crystal & symmetry & functional & remark & result \\
\hline
Bi2CuMnO6 & No. 5 & ML-r²SCAN+U+rVV10 & - & shear modulus 47 GPa \\
LiGaPtF6 & No. 149 & ML-DFT-r2SCAN & - & electron effective mass 8 electron masses \\
BaSrGa2Se5 & P-1 & ML-rev-vdW-DF2 & - & formation energy -1.3 eV per atom \\
amorphous La67As33 oxynitride with 12% N & - & ML-DFT-HSE06 & a learned potential made the glass & predicted gap with tail states 4.2 eV \\
RbSnI3 & No. 63 & ML-r²SCAN+rVV10 & - & formation energy -1.0 eV per atom \\
a-Sc0.89Zr0.08Al0.03O1.54 & - & ML-r²SCAN with HSE06's shift & a learned potential made the glass; this method failed a lab check & predicted Tauc gap 5.3 eV \\
Ca2LaPd9 & No. 166 & ML-DFT-r2SCAN & - & shear modulus 37 GPa \\
amorphous Ba63Al21Si16 oxide & - & ML-r²SCAN+rVV10 & a learned potential made the glass & formation energy -3.2 eV/atom \\